{"formula": "KCrAuSe₁₂S", "sg": "Cmcm, no. 63", "xc": "ML-r²SCAN+rVV10", "high-frequency edge of the phonon DOS [1/cm]": 350}
{"formula": "zirconium gallium phosphide Zr₅Ga₂P₆", "sg": "Pbam, no. 55", "xc": "ML-DFT-r2SCAN", "high-frequency edge of the phonon DOS [1/cm]": 379}